Neural-network predictions for known or invented materials.

Task: estimate the ML-r²SCAN result for CrAsO (Pca2₁, #29).
Answer: electron band mass 0.99 m0